Estimated by a model fitted to DFT

D0a Cu$_{3}$Al(021) on a hexagonal VB$_{2}$(10-11) substrate; ML-predicted r²SCAN+rVV10; work of separation 2.95 J/m²
NaCl-type ThSe(100) on an InSe(0001) (P-6m2) substrate; ML-predicted r²SCAN+rVV10 (remark: this method failed a lab check: work of separation); work of separation 0.45 J/m²
D03-ordered Fe$_{3}$Al(100) on a cubic NiAl(110) substrate; ML-predicted r²SCAN+rVV10; work of separation 3.43 J/m²
tetragonal Ba$_{2}$ZnN$_{2}$(101) on a tetragonal AgInSe$_{2}$(101) substrate; ML-predicted r²SCAN+rVV10; work of separation 1.05 J/m²
hexagonal YB$_{2}$(10-11) on a tetragonal Fe$_{2}$B(101) substrate; ML-predicted r²SCAN+rVV10; work of separation 2.89 J/m²
interface between Pd(001) and Ni$_{2}$Si(101); ML-predicted r²SCAN+rVV10 (remark: this method has passed no lab check, and failed one on pairs that react); work of separation 4.15 J/m²
trigonal Sc$_{2}$C(0001) on a monoclinic Nb$_{2}$O$_{5}$(100) substrate; ML-predicted r²SCAN+rVV10 (remark: this method failed a lab check: work of separation); work of separation 4.82 J/m²
α-Al(110) on a tetragonal NbRu(101) substrate; ML-predicted r²SCAN+rVV10; work of separation 3.32 J/m²
trigonal Co$_{2}$AlSi$_{2}$(11-20) on a hexagonal Zr$_{5}$Ge$_{3}$(10-10) substrate; ML-predicted r²SCAN+rVV10; work of separation 3.87 J/m²
hexagonal close-packed Lu(10-10) on a fcc Cu(100) substrate; ML-predicted r²SCAN+rVV10; work of separation 3.28 J/m²
rhombohedral Bi$_{2}$Te$_{2}$Se(0001) on a trigonal Li$_{2}$CeP$_{2}$(10-11) substrate; ML-predicted r²SCAN+rVV10; work of separation 0.39 J/m²
cubic YPd$_{3}$(111) on a rhombohedral GeSb$_{2}$Te$_{4}$(0001) substrate; ML-predicted r²SCAN+rVV10 (remark: this method failed a lab check: work of separation); work of separation 1.39 J/m²
α-Al(111) on a tetragonal Ta$_{2}$Ni(101) substrate; ML-predicted r²SCAN+rVV10; work of separation 4.37 J/m²
anti-ThCr2Si2-type Gd$_{2}$BiO$_{2}$(001) on an anti-ThCr2Si2-type La$_{2}$BiO$_{2}$(103) substrate; ML-predicted r²SCAN+rVV10; work of separation 1.66 J/m²
tetragonal CoPt(101) on an anti-ThCr2Si2-type La$_{2}$BiO$_{2}$(103) substrate; ML-predicted r²SCAN+rVV10; work of separation 1.8 J/m²
rhombohedral PdCoO$_{2}$(01-12) on a trigonal Ti$_{2}$O(01-11) substrate; ML-predicted r²SCAN+rVV10; work of separation 3.51 J/m²
tetragonal MnO$_{2}$(101) on a monoclinic MgMoO$_{4}$(110) substrate; ML-predicted r²SCAN+rVV10; work of separation 1.06 J/m²
rhombohedral Ti$_{8}$C$_{5}$(01-12) on a 413 MAX phase AlTi$_{4}$N$_{3}$(0001) substrate; ML-predicted r²SCAN+rVV10; work of separation 3.91 J/m²
cubic Si(111) on a monoclinic Zn$_{2}$V$_{2}$O$_{7}$(110) substrate; ML-predicted r²SCAN+rVV10; work of separation 1.97 J/m²
trigonal Co$_{2}$AlSi$_{2}$(11-20) on a half-Heusler YPtSb(100) substrate; ML-predicted r²SCAN+rVV10 (remark: this method failed a lab check: work of separation); work of separation 2.04 J/m²
tetragonal MoB(001) on a rhombohedral Y$_{2}$C(0001) substrate; ML-predicted r²SCAN+rVV10; work of separation 3.43 J/m²
monoclinic MgMoO$_{4}$(110) on a trigonal CaZn$_{2}$P$_{2}$(0001) substrate; ML-predicted r²SCAN+rVV10; work of separation 0.45 J/m²
tetragonal FePd(001) on a C15 PrPt$_{2}$(110) substrate; ML-predicted r²SCAN+rVV10; work of separation 3.63 J/m²
cubic MgAg(100) on a cubic Ca$_{3}$SnO(110) substrate; ML-predicted r²SCAN+rVV10 (remark: this method failed a lab check: work of separation); work of separation 1.41 J/m²
F-43m CdTe(110) on R-3m KNdTe2(10-14); ML-predicted r²SCAN+rVV10; work of separation 0.4 J/m²
fluorite-type PtIn$_{2}$(110) on a tetragonal Nb$_{5}$Si$_{3}$(110) substrate; ML-predicted r²SCAN+rVV10; work of separation 2.91 J/m²
trigonal SnS$_{2}$(0001) on a trigonal MgCl$_{2}$(0001) substrate; ML-predicted r²SCAN+rVV10; work of separation 0.22 J/m²
P63/mmc Nb2AlC(0001) on P6/mmm TaB2(10-11); ML-predicted r²SCAN+rVV10; work of separation 4.97 J/m²
tetragonal InBi(001) on an orthorhombic Ca$_{2}$Sn(100) substrate; ML-predicted r²SCAN+rVV10 (remark: this method failed a lab check: work of separation); work of separation 1.07 J/m²
cubic ZrRh$_{3}$(100) on a cubic LaZn(110) substrate; ML-predicted r²SCAN+rVV10; work of separation 3.94 J/m²
interface between Cu(001) and α-cristobalite-structured SiO$_{2}$(111); ML-predicted r²SCAN+rVV10 (remark: this method failed a lab check: a work of adhesion's change between two substrates); work of separation 0.82 J/m²
C49 ZrSi$_{2}$(010) on a rhombohedral CdCN$_{2}$(01-12) substrate; ML-predicted r²SCAN+rVV10 (remark: this method failed a lab check: work of separation); work of separation 1.63 J/m²